Machine-learning estimates, not calculations

ML-predicted hybrid DFT (HSE06) gives vacancy-mediated Lu diffusion on the Zn sublattice in zinc monoselenide (-1 charge state) a migration barrier of 1.64 eV.
estimated hybrid DFT (HSE06) gives a Li atom occupying a Ga lattice site next to a Na atom occupying a Ga lattice site (Li_{Ga}–Na_{Ga}) in gallium mononitride (remark: shallow levels aren't counted) a triple acceptor level (2-/3-) above E_v of 1.69 eV.